Surrogate-model predictions.

[ML-r2SCAN+rVV10] I4/mcm BaTe2(100) on Fm-3m Ba2MgWO6(110) (remark: this method failed a lab check): work per unit area to separate the interface into two free surfaces = 0.81 J/m^2
[ML-r2SCAN+rVV10] film of cubic Laves phase NdMg2(111) on monoclinic MoO2(100) (remark: this method failed a lab check): work per unit area to separate the interface into two free surfaces = 2.62 J/m^2
[ML-r2SCAN+rVV10] film of hexagonal MnBi(10-10) on tetragonal Ba2OTe(001), fit 2 (remark: this method failed a lab check): work per unit area to separate the interface into two free surfaces = 0.29 J/m^2
[ML-r2SCAN+rVV10] film of cubic Ge(110) on TiO2(110) [P42/mnm], fit 2 (remark: this method failed a lab check): work per unit area to separate the interface into two free surfaces = 0.83 J/m^2
[ML-r2SCAN+rVV10] film of tetragonal HgCdTe2(100) [zincblende (110)] on rhombohedral Bi2Te2Se(0001) (remark: this method failed a lab check): work per unit area to separate the interface into two free surfaces = 0.21 J/m^2
[ML-r2SCAN+rVV10] film of hexagonal CdS(10-10) on rhombohedral MoS2(0001) (remark: this method failed a lab check): work per unit area to separate the interface into two free surfaces = 0.29 J/m^2
[ML-r2SCAN+rVV10] film of kesterite-type Cu2ZnSnS4(100) on cubic Bi4Si3O12(100), fit 2 (remark: this method failed a lab check): work per unit area to separate the interface into two free surfaces = 0.81 J/m^2
[ML-r2SCAN+rVV10] P42/mnm RuO2(101) on I4/mmm Sr2TiO4(001) (remark: this method failed a lab check): work per unit area to separate the interface into two free surfaces = 1.00 J/m^2
[ML-r2SCAN+rVV10] film of orthorhombic TaVO5(100) on cubic MgAl2O4(111) (remark: this method failed a lab check): work per unit area to separate the interface into two free surfaces = 1.77 J/m^2
[ML-r2SCAN+rVV10] film of cubic ScAl3(100) on cubic Mg3P2(110) (remark: this method failed a lab check): work per unit area to separate the interface into two free surfaces = 1.25 J/m^2
[ML-r2SCAN+rVV10] film of pyrochlore-type La2Zr2O7(110) on cubic AlAs(110) (remark: this method failed a lab check): work per unit area to separate the interface into two free surfaces = 1.02 J/m^2
[ML-r2SCAN+rVV10] film of orthorhombic BaAu2P4(001) on tetragonal K2HgO2(110) (remark: this method failed a lab check): work per unit area to separate the interface into two free surfaces = 0.75 J/m^2
[ML-r2SCAN+rVV10] film of monoclinic MgWO4(110) on trigonal CaO2H2(0001) (remark: this method failed a lab check): work per unit area to separate the interface into two free surfaces = 0.56 J/m^2
[ML-r2SCAN+rVV10] film of hexagonal Zr(10-11) on orthorhombic LaBO3(100), fit 2 (remark: this method failed a lab check): work per unit area to separate the interface into two free surfaces = 1.72 J/m^2
[ML-r2SCAN+rVV10] film of trigonal HfSe2(0001) on tetragonal AgInS2(110) (remark: this method failed a lab check): work per unit area to separate the interface into two free surfaces = 0.23 J/m^2
[ML-r2SCAN+rVV10] film of tetragonal AlInP2(100) [zincblende (110)] on rhombohedral GeTe(11-20), fit 2 (remark: this method failed a lab check): work per unit area to separate the interface into two free surfaces = 0.91 J/m^2
[ML-r2SCAN+rVV10] film of orthorhombic PtSi(100) on o-Zr3N4(100) (remark: this method failed a lab check): work per unit area to separate the interface into two free surfaces = 2.60 J/m^2
[ML-r2SCAN+rVV10] film of chalcopyrite CuAlTe2(110) on cubic AlAs(100) (remark: this method failed a lab check): work per unit area to separate the interface into two free surfaces = 1.04 J/m^2
[ML-r2SCAN+rVV10] film of hexagonal Na3Sb(10-10) on monoclinic Te2O5(001) (remark: this method failed a lab check): work per unit area to separate the interface into two free surfaces = 1.14 J/m^2
[ML-r2SCAN+rVV10] Pm-3m TaIr3(100) on I4mm BaSrTi2O6(110) [perovskite (100)] (remark: this method failed a lab check): work per unit area to separate the interface into two free surfaces = 3.57 J/m^2
[ML-r2SCAN+rVV10] film of cubic GaP(110) on monoclinic Ba2ZnO3(001) (remark: this method failed a lab check): work per unit area to separate the interface into two free surfaces = 1.06 J/m^2
[ML-r2SCAN+rVV10] film of MAX-phase Zr2InN(0001) on cubic K2PdCl6(100) (remark: this method failed a lab check): work per unit area to separate the interface into two free surfaces = 2.02 J/m^2
[ML-r2SCAN+rVV10] film of cubic PtP2(110) on monoclinic Ga2O3(100) (remark: this method failed a lab check): work per unit area to separate the interface into two free surfaces = 0.62 J/m^2
[ML-r2SCAN+rVV10] film of cubic Ir3Ge7(100) on cubic Si(100) (remark: this method failed a lab check): work per unit area to separate the interface into two free surfaces = 2.33 J/m^2